Surrogate-model predictions

Q: What does surrogate r2SCAN give for Ge on interstitial sites, q = +4 in In2O3 (bixbyite)?
A: The migration enthalpy is 1.48 eV.

Task: estimate the surrogate HSE06 result for Se substituting O and migrating via a O vacancy [+2] in polar orthorhombic HfO2.
Answer: migration barrier 2.03 eV

Task: estimate the ML-estimated HSE06 result for Sr on La's site next to interstitial Fe in hexagonal La2O3.
Answer: pair binding energy (Sr_La(-1) + Fe_i(+4) → Sr_La–Fe_i(+3)) 0.9 eV

Q: What does estimated DFT-HSE06 give for interstitial vanadium diffusion in rutile germanium(IV) oxide (q = +2)?
A: The migration barrier is 1.17 eV.

Q: What does ML-HSE06 give for substitutional Fe on the Al site next to the Ti-on-Al substitution in wurtzite AlN (remark: shallow levels aren't counted)?
A: The transition level above valence band (-1/-2) is 5.47 eV.

Task: estimate the ML-predicted HSE06 result for one C atom in place of a host O atom as a nearest neighbour of Na substituting for Si in hafnon, HfSiO4.
Answer: reaction energy gain for C_O(+6) + Na_Si(-1) → C_O–Na_Si(+5) 6.92 eV

Q: What does ML-estimated HSE06 give for La on Sc's site next to interstitial F in cubic Sc2O3 (Ia-3)?
A: The fixed-charge binding energy for La_Sc(0) + F_i(0) → La_Sc–F_i(0) is 0.53 eV.

Task: estimate the ML-predicted HSE06 result for B on Y's site next to Ca on Y's site in cubic Y2O3 (Ia-3) (remark: shallow levels aren't counted).
Answer: E(-2/-3) − E_VBM 5.49 eV

Task: estimate the ML-predicted HSE06 result for Al on C's site next to interstitial F in 4H-SiC.
Answer: binding energy (positive if they attract) (Al_C(0) + F_i(+1) → Al_C–F_i(+1)) 2.01 eV

Q: What does estimated HSE06 give for Hf on Be's site next to Zr on Be's site in wurtzite BeO?
A: The defect-pair binding energy for Hf_Be(-2) + Zr_Be(0) → Hf_Be–Zr_Be(-2) is 2.7 eV.

Task: estimate the ML-predicted HSE06 result for a complex of a Te vacancy and a Fe interstitial in zinc-blende ZnTe (remark: shallow levels aren't counted).
Answer: ε(+3/+2) above the valence band maximum 0.13 eV

Task: estimate the surrogate r2SCAN result for C migration by the interstitial mechanism in ZrO2 (P21/c) (monoclinic, charge 0).
Answer: migration barrier 2.09 eV

Q: What does ML-estimated HSE06 give for a complex of an Al atom occupying a Ge site and a Co atom at an interstitial site in SiGe, ordered as zinc blende (the real alloy is random)?
A: The neutral-state association energy is 1.6 eV.

Q: What does ML-estimated HSE06 give for the H_Ge substitutional defect and interstitial O side by side in diamond-cubic Ge (Fd-3m)?
A: The neutral-state association energy is 0.48 eV.

Task: estimate the surrogate HSE06 result for Br replacing an O atom paired with substitutional Li on the La sublattice in rhombohedral LaAlO3 (R-3c).
Answer: binding energy of the +3 complex 2.23 eV

Task: estimate the surrogate HSE06 result for a complex of titanium at a molybdenum site and an extra, interstitial nickel atom in bulk 2H-MoS2.
Answer: charge-neutral pair binding energy 1.48 eV

Q: What does ML-estimated HSE06 give for an oxygen atom occupying a carbon site beside indium substituting for carbon in C (Fd-3m)?
A: The fixed-charge binding energy (q = -1) is 4.27 eV.

Q: What does estimated HSE06 give for the Ge_Sr-Ge_Ti complex in tetragonal SrTiO3 (remark: shallow levels aren't counted)?
A: The transition level above valence band (+2/0) is 2.32 eV.

Q: What does estimated HSE06 give for the Ag_Zn-Sr_Zn pair in wurtzite ZnO (P63mc) (remark: shallow levels aren't counted)?
A: The ε(+1/0) above the valence band maximum is 0.27 eV.

Task: estimate the ML-predicted HSE06 result for a nearest-neighbor pair of a potassium atom at an interstitial site and boron substituting for zirconium in zircon (ZrSiO4).
Answer: complex binding energy for total charge +2 0.87 eV

Q: What does surrogate HSE06 give for a complex of Be at a W site and a Re_W substitution in 2H-WS2 (P63/mmc) (remark: shallow levels aren't counted)?
A: The -1/-2 transition level relative to the CBM (downward) is 0.56 eV.

Q: What does ML-predicted HSE06 give for a complex of Se substituting for O and Ta replacing a Hf atom in HfZrO4 (Pc) (an ordered alloy)?
A: The binding energy of the complex formed via Se_O(0) + Ta_Hf(-3) → Se_O–Ta_Hf(-3) is 0.98 eV.

Q: What does ML-predicted r2SCAN give for interstitially diffusing Mo in the +6 charge state in Ga2O3 (C2/m) (β-phase)?
A: The migration barrier is 1.88 eV.

Task: estimate the ML-estimated HSE06 result for a complex of As substituting for Ga and Ge on the In sublattice at nearest-neighbour separation in crystalline InGaZnO4, with Ga and Zn ordered in rows (remark: shallow levels aren't counted).
Answer: +3/+1 thermodynamic level (from VBM) 2.42 eV

Q: What does ML-predicted HSE06 give for Te on As's site next to interstitial C in zinc-blende GaAs (remark: shallow levels aren't counted)?
A: The E(0/-1) − E_VBM is 1.29 eV.

Task: estimate the surrogate HSE06 result for a nearest-neighbor pair of a Li interstitial and Te on the O site in quartz (SiO2) (P3221) (remark: shallow levels aren't counted).
Answer: ε(+2/+1) referenced to the valence band edge 0.88 eV

Q: What does ML-predicted HSE06 give for a nearest-neighbor pair of Te replacing a Sb atom and S at a Sb site in zinc-blende GaSb?
A: The defect-pair binding energy for S_Sb(-1) + Te_Sb(+1) → S_Sb–Te_Sb(0) is 0.44 eV.

Task: estimate the ML-estimated r2SCAN result for the interstitial H atom [-1] in SnO2 (P42/mnm) (rutile).
Answer: energy barrier for diffusion (excluding formation) 0.72 eV

Task: estimate the estimated HSE06 result for a vacancy on the O site paired with a Na atom at an interstitial site in cubic CeO2.
Answer: defect-pair binding energy for v_O(+2) + Na_i(+1) → v_O–Na_i(+3) 0.01 eV

Task: estimate the estimated HSE06 result for arsenic on the indium site next to selenium substituting for phosphorus in zinc-blende InP (F-43m).
Answer: pair binding energy for a Fermi level at the valence band's top -0.93 eV

Q: What does ML-estimated r2SCAN give for the +3 state of Cl substituting O and migrating via a O vacancy in MgO (Fm-3m) (rock-salt)?
A: The migration barrier is 2.4 eV.

Q: What does estimated HSE06 give for a complex of Cd on the B site and substitutional N on the B sublattice in h-BN (P63/mmc)?
A: The binding energy (positive if they attract) (Fermi level at the conduction band's bottom) is 0.72 eV.